Output of a DFT surrogate.

| formula | functional | remark | result |
|---|---|---|---|
| AlAs0.625P0.375/MgS on In0.75Ga0.25P(001) | ML-HSE06 + SOC | this method failed a lab check | valence band lineup (AlAs0.625P0.375 measured from MgS) 2.1 eV |
| InAs1−xPx (x = 0.75)/InxGa1−xSb (x = 0.5625) heterojunction, (001) orientation, at the in-plane lattice constant of InAs | ML-HSE06 + SOC | this method failed a lab check | valence band lineup (InAs0.25P0.75 measured from In0.5625Ga0.4375Sb) -1.0 eV |
| InxGa1−xP (x = 0.6875)/GaAs1−xSbx (x = 0.5) heterojunction, (110) orientation, at the in-plane lattice constant of GaSb | ML-HSE06 + SOC | this method failed a lab check | valence band lineup (In0.6875Ga0.3125P measured from GaAs0.5Sb0.5) -0.6 eV |
| GaAs/In0.375Ga0.625As0.3125P0.6875 on Ge(110) | ML-HSE06 + SOC | this method failed a lab check | valence band lineup (GaAs measured from In0.375Ga0.625As0.3125P0.6875) 0.3 eV |
| Hg0.125Zn0.875Se0.3125Te0.6875/Zn0.6875Cd0.3125S0.3125Se0.6875 heterojunction, (001) orientation, at the in-plane lattice constant of Zn0.5625Cd0.4375Se | ML-HSE06 + SOC | this method failed a lab check | valence band lineup (Hg0.125Zn0.875Se0.3125Te0.6875 measured from Zn0.6875Cd0.3125S0.3125Se0.6875) 0.9 eV |
| Al0.5625Ga0.4375As0.875Sb0.125/Si0.71875Ge0.15625Sn0.125 on Ge(110) | ML-HSE06 + SOC | this method failed a lab check | valence band lineup (Al0.5625Ga0.4375As0.875Sb0.125 measured from Si0.71875Ge0.15625Sn0.125) -0.3 eV |
| GaAs/In0.5Al0.5As0.75P0.25 heterojunction, (001) orientation, at the in-plane lattice constant of GaAs | ML-HSE06 + SOC | this method failed a lab check | valence band lineup (GaAs measured from In0.5Al0.5As0.75P0.25) 0.2 eV |
| GaSb/In0.5Ga0.5P on AlSb(001) | ML-HSE06 + SOC | this method failed a lab check | valence band lineup (GaSb measured from In0.5Ga0.5P) 0.6 eV |